Surrogate-model predictions

When Im-3m Mo(100) on Pnnm RuAs2(001) is calculated with ML-r²SCAN+rVV10 (remark: this method failed a lab check: work of separation), the work of separation is 3.78 J/m².

We ran ML-r²SCAN+rVV10 on the interface between Hf(0001) and SrO(110) (remark: this method failed a lab check: a work of adhesion's change between two substrates) and found that its work of separation is 2.33 J/m².